Within ML-HSE06 on a learned potential's paths, migration of the Mg vacancy in tetragonal MgRuTaO6 (P4_2nm) (ion charge: 1, path: the easiest) is found to have a migration barrier E_m of 2.22 eV.